Neural-network predictions for possibly hypothetical materials (not first-principles results):

ML-HSE06 + spin-orbit coupling predicts that In0.0625Ga0.9375As0.75P0.25/InAs0.3125P0.6875 on GaAs(001) (remark: this method failed a lab check) has a hole barrier from the first layer into the second of 0.0 eV.
ML-HSE06 + spin-orbit coupling gives the MgSTe (Te fraction 0.0625)/In$_{0.4375}$Ga$_{0.5625}$As$_{0.25}$P$_{0.75}$ heterojunction, pseudomorphic on Si(001) (remark: this method failed a lab check) a hole barrier from the first layer into the second of -1.4 eV.
ML-HSE06 + spin-orbit coupling predicts that the CdSSe (Se fraction 0.5)/InGaP (In fraction 0.5) heterojunction, pseudomorphic on InP(001) (remark: this method failed a lab check) has a hole barrier from the first layer into the second of -0.7 eV.
ML-HSE06 + spin-orbit coupling predicts that the GaAs/InAlAs (In fraction 0.5) heterojunction, pseudomorphic on GaAs(001) (remark: this method failed a lab check) has a hole barrier from the first layer into the second of 0.1 eV.
ML-HSE06 + spin-orbit coupling predicts that the GaP/InP heterojunction, pseudomorphic on InP(001) (remark: this method failed a lab check) has a hole barrier from the first layer into the second of 0.4 eV.
ML-HSE06 + spin-orbit coupling gives the InAlP (In fraction 0.375)/AlAsP (P fraction 0.9375) heterojunction, pseudomorphic on GaAs(001) (remark: this method failed a lab check) a hole barrier from the first layer into the second of 0.1 eV.
ML-HSE06 + spin-orbit coupling predicts that Si/Si0.15625Ge0.84375 on Si0.5Ge0.5(001) (remark: this method failed a lab check) has a hole barrier from the first layer into the second of -0.6 eV.
ML-HSE06 + spin-orbit coupling gives the InGaSb (In fraction 0.0625)/InAsP (P fraction 0.1875) heterojunction, pseudomorphic on InP(110) (remark: this method failed a lab check) a hole barrier from the first layer into the second of 0.8 eV.
ML-HSE06 + spin-orbit coupling gives the ZnCdSe (Zn fraction 0.5625)/GaSb heterojunction, pseudomorphic on InP(001) (remark: this method failed a lab check) a hole barrier from the first layer into the second of -1.7 eV.
ML-HSE06 + spin-orbit coupling predicts that the In$_{0.75}$Ga$_{0.25}$As$_{0.6875}$P$_{0.3125}$/InGaP (In fraction 0.9375) heterojunction, pseudomorphic on InP(001) (remark: this method failed a lab check) has a hole barrier from the first layer into the second of 0.3 eV.
ML-HSE06 + spin-orbit coupling predicts that the GeSn (Sn fraction 0.0625)/HgCdS (Hg fraction 0.3125) heterojunction, pseudomorphic on In$_{0.35}$Ga$_{0.65}$As(110) (remark: this method failed a lab check) has a hole barrier from the first layer into the second of 1.6 eV.
ML-HSE06 + spin-orbit coupling gives the In$_{0.3125}$Al$_{0.6875}$As$_{0.6875}$Sb$_{0.3125}$/InGaSb (In fraction 0.3125) heterojunction, pseudomorphic on GaAs(001) (remark: this method failed a lab check) a hole barrier from the first layer into the second of -1.0 eV.
ML-HSE06 + spin-orbit coupling gives the Al$_{0.5}$Ga$_{0.5}$As$_{0.3125}$P$_{0.6875}$/In$_{0.0625}$Al$_{0.1875}$Ga$_{0.75}$As heterojunction, pseudomorphic on GaAs(110) (remark: this method failed a lab check) a hole barrier from the first layer into the second of -0.4 eV.
ML-HSE06 + spin-orbit coupling gives the InGaSb (In fraction 0.125)/In$_{0.8125}$Ga$_{0.1875}$As$_{0.5}$Sb$_{0.5}$ heterojunction, pseudomorphic on In$_{0.8125}$Al$_{0.1875}$As(001) (remark: this method failed a lab check) a hole barrier from the first layer into the second of 0.2 eV.
ML-HSE06 + spin-orbit coupling gives the SiGe (Ge fraction 0.5)/SiGe (Ge fraction 0.6875) heterojunction, pseudomorphic on In$_{0.1875}$Al$_{0.5625}$Ga$_{0.25}$As(110) (remark: this method failed a lab check) a hole barrier from the first layer into the second of -0.1 eV.
ML-HSE06 + spin-orbit coupling gives Zn0.125Cd0.875Se/In0.125Ga0.875As on GaAs(001) (remark: this method failed a lab check) a hole barrier from the first layer into the second of -0.7 eV.